Approximate values from a learned model for possibly hypothetical materials

Calculations on InP/In0.125Al0.625Ga0.25As0.625Sb0.375 on InSb(001) with ML-HSE06+SOC (remark: this method failed a lab check) yield a valence-band edge of InP above that of In₀.₁₂₅Al₀.₆₂₅Ga₀.₂₅As₀.₆₂₅Sb₀.₃₇₅ of -0.30 eV.
With ML-HSE06+SOC, we obtain for the Ge₀.₇₁₈₇₅Si₀.₂₈₁₂₅–Ge₀.₂₅Si₀.₇₅ heterointerface, strained to GaAs (110) (remark: this method failed a lab check) a valence-band edge of Si₀.₂₈₁₂₅Ge₀.₇₁₈₇₅ above that of Si₀.₇₅Ge₀.₂₅ of 0.27 eV.
Calculations on the Ge₀.₅₉₃₇₅Si₀.₄₀₆₂₅–Ge₀.₅₆₂₅Si₀.₄₃₇₅ heterointerface, strained to Ge (110) with ML-HSE06+SOC (remark: this method failed a lab check) yield a valence-band edge of Si₀.₄₀₆₂₅Ge₀.₅₉₃₇₅ above that of Si₀.₄₃₇₅Ge₀.₅₆₂₅ of 0.02 eV.
Calculations on the Ge₀.₁₂₅Si₀.₈₇₅–Ge₀.₄₆₈₇₅Si₀.₅₃₁₂₅ heterointerface, strained to Si₀.₅Ge₀.₅ (001) with ML-HSE06+SOC (remark: this method failed a lab check) yield a valence-band edge of Si₀.₈₇₅Ge₀.₁₂₅ above that of Si₀.₅₃₁₂₅Ge₀.₄₆₈₇₅ of -0.18 eV.
Calculations on GaN/In0.0625Al0.875Ga0.0625N on GaN(0001) with ML-HSE06+SOC (remark: this method failed a lab check) yield a valence-band edge of GaN above that of In₀.₀₆₂₅Al₀.₈₇₅Ga₀.₀₆₂₅N of 0.50 eV.
Calculations on the Hg₀.₁₂₅Mg₀.₈₇₅S₀.₅₆₂₅Te₀.₄₃₇₅–AlSb₀.₈₁₂₅As₀.₁₈₇₅ heterointerface, strained to In₀.₃₇₅Ga₀.₆₂₅As (001) with ML-HSE06+SOC (remark: this method failed a lab check) yield a valence-band edge of Hg₀.₁₂₅Mg₀.₈₇₅S₀.₅₆₂₅Te₀.₄₃₇₅ above that of AlAs₀.₁₈₇₅Sb₀.₈₁₂₅ of -1.27 eV.
With ML-HSE06+SOC, we obtain for the In₀.₇₅Ga₀.₂₅As₀.₆₈₇₅P₀.₃₁₂₅–Al₀.₇₅Ga₀.₂₅As heterointerface, strained to InP (001) (remark: this method failed a lab check) a valence-band edge of In₀.₇₅Ga₀.₂₅As₀.₆₈₇₅P₀.₃₁₂₅ above that of Ga₀.₂₅Al₀.₇₅As of 0.15 eV.
With ML-HSE06+SOC, we obtain for the GaSb₀.₅As₀.₅–GaSb₀.₇₅As₀.₂₅ heterointerface, strained to GaAs₀.₂₅Sb₀.₇₅ (001) (remark: this method failed a lab check) a valence-band edge of GaAs₀.₅Sb₀.₅ above that of GaAs₀.₂₅Sb₀.₇₅ of -0.09 eV.
Calculations on the In₀.₁₈₇₅Al₀.₈₁₂₅P₀.₄₃₇₅Sb₀.₅₆₂₅–In₀.₈₇₅Al₀.₁₂₅As₀.₀₆₂₅P₀.₉₃₇₅ heterointerface, strained to InP (001) with ML-HSE06+SOC (remark: this method failed a lab check) yield a valence-band edge of In₀.₁₈₇₅Al₀.₈₁₂₅P₀.₄₃₇₅Sb₀.₅₆₂₅ above that of In₀.₈₇₅Al₀.₁₂₅As₀.₀₆₂₅P₀.₉₃₇₅ of 0.51 eV.
Calculations on the Al₀.₈₇₅Ga₀.₁₂₅P₀.₈₁₂₅Sb₀.₁₈₇₅–AlP heterointerface, strained to In₀.₄₃₇₅Al₀.₅₆₂₅As₀.₄₃₇₅P₀.₅₆₂₅ (001) with ML-HSE06+SOC (remark: this method failed a lab check) yield a valence-band edge of Al₀.₈₇₅Ga₀.₁₂₅P₀.₈₁₂₅Sb₀.₁₈₇₅ above that of AlP of 0.46 eV.
Calculations on the Ga₀.₁₂₅In₀.₈₇₅As–Al₀.₅₆₂₅Ga₀.₄₃₇₅As₀.₄₃₇₅Sb₀.₅₆₂₅ heterointerface, strained to In₀.₇₅Al₀.₂₅As (001) with ML-HSE06+SOC (remark: this method failed a lab check) yield a valence-band edge of In₀.₈₇₅Ga₀.₁₂₅As above that of Al₀.₅₆₂₅Ga₀.₄₃₇₅As₀.₄₃₇₅Sb₀.₅₆₂₅ of -0.15 eV.
With ML-HSE06+SOC, we obtain for the AlP₀.₆₈₇₅As₀.₃₁₂₅–In₀.₁₂₅Al₀.₈₇₅As₀.₉₃₇₅Sb₀.₀₆₂₅ heterointerface, strained to GaAs (001) (remark: this method failed a lab check) a valence-band edge of AlAs₀.₃₁₂₅P₀.₆₈₇₅ above that of In₀.₁₂₅Al₀.₈₇₅As₀.₉₃₇₅Sb₀.₀₆₂₅ of -0.52 eV.
Calculations on the InSb₀.₂₅P₀.₇₅–In₀.₉₃₇₅Al₀.₀₆₂₅As₀.₂₅P₀.₇₅ heterointerface, strained to InP (110) with ML-HSE06+SOC (remark: this method failed a lab check) yield a valence-band edge of InP₀.₇₅Sb₀.₂₅ above that of In₀.₉₃₇₅Al₀.₀₆₂₅As₀.₂₅P₀.₇₅ of 0.51 eV.
Calculations on MgTe/InSb on CdS(001) with ML-HSE06+SOC (remark: this method failed a lab check) yield a valence-band edge of MgTe above that of InSb of -1.64 eV.
Calculations on the In₀.₁₈₇₅Al₀.₈₁₂₅As₀.₈₁₂₅P₀.₁₈₇₅–In₀.₂₅Ga₀.₇₅As₀.₃₁₂₅P₀.₆₈₇₅ heterointerface, strained to In₀.₂₅Ga₀.₇₅As (001) with ML-HSE06+SOC (remark: this method failed a lab check) yield a valence-band edge of In₀.₁₈₇₅Al₀.₈₁₂₅As₀.₈₁₂₅P₀.₁₈₇₅ above that of In₀.₂₅Ga₀.₇₅As₀.₃₁₂₅P₀.₆₈₇₅ of -0.32 eV.
With ML-HSE06+SOC, we obtain for the Si–Ge₀.₂₅Si₀.₇₅ heterointerface, strained to Si₀.₂₅Ge₀.₇₅ (001) (remark: this method failed a lab check) a valence-band edge of Si above that of Si₀.₇₅Ge₀.₂₅ of -0.12 eV.
Calculations on the GaSb₀.₃₁₂₅As₀.₆₈₇₅–Ga₀.₆₂₅In₀.₃₇₅As heterointerface, strained to InP (001) with ML-HSE06+SOC (remark: this method failed a lab check) yield a valence-band edge of GaAs₀.₆₈₇₅Sb₀.₃₁₂₅ above that of In₀.₃₇₅Ga₀.₆₂₅As of 0.28 eV.
With ML-HSE06+SOC, we obtain for the AlP–In₀.₃₇₅Ga₀.₆₂₅As₀.₅₆₂₅P₀.₄₃₇₅ heterointerface, strained to GaAs (110) (remark: this method failed a lab check) a valence-band edge of AlP above that of In₀.₃₇₅Ga₀.₆₂₅As₀.₅₆₂₅P₀.₄₃₇₅ of -0.84 eV.
With ML-HSE06+SOC, we obtain for the Ge₀.₈₇₅Si₀.₁₂₅–In₀.₂₅Al₀.₇₅As₀.₂₅P₀.₇₅ heterointerface, strained to Si (001) (remark: this method failed a lab check) a valence-band edge of Si₀.₁₂₅Ge₀.₈₇₅ above that of In₀.₂₅Al₀.₇₅As₀.₂₅P₀.₇₅ of 1.25 eV.
Calculations on the GaSb–Al₀.₆₂₅Ga₀.₃₇₅As₀.₅Sb₀.₅ heterointerface, strained to InP (001) with ML-HSE06+SOC (remark: this method failed a lab check) yield a valence-band edge of GaSb above that of Al₀.₆₂₅Ga₀.₃₇₅As₀.₅Sb₀.₅ of 0.77 eV.
With ML-HSE06+SOC, we obtain for the Ga₀.₈₁₂₅Al₀.₁₈₇₅As–Al₀.₈₁₂₅Ga₀.₁₈₇₅As₀.₃₁₂₅P₀.₆₈₇₅ heterointerface, strained to GaP (110) (remark: this method failed a lab check) a valence-band edge of Al₀.₁₈₇₅Ga₀.₈₁₂₅As above that of Al₀.₈₁₂₅Ga₀.₁₈₇₅As₀.₃₁₂₅P₀.₆₈₇₅ of 0.87 eV.
With ML-HSE06+SOC, we obtain for In0.1875Al0.0625Ga0.75As/ZnS0.5Se0.125Te0.375 on Ge(110) (remark: this method failed a lab check) a valence-band edge of In₀.₁₈₇₅Al₀.₀₆₂₅Ga₀.₇₅As above that of ZnS₀.₅Se₀.₁₂₅Te₀.₃₇₅ of 0.63 eV.
Calculations on Al0.625Ga0.375N/In0.25Al0.75N on AlN(0001) with ML-HSE06+SOC (remark: this method failed a lab check) yield a valence-band edge of Al₀.₆₂₅Ga₀.₃₇₅N above that of In₀.₂₅Al₀.₇₅N of -0.42 eV.
Calculations on In0.5Ga0.5P/Hg0.125Zn0.875S0.125Se0.875 on Hg0.1875Cd0.8125S(001) with ML-HSE06+SOC (remark: this method failed a lab check) yield a valence-band edge of In₀.₅Ga₀.₅P above that of Hg₀.₁₂₅Zn₀.₈₇₅S₀.₁₂₅Se₀.₈₇₅ of 0.33 eV.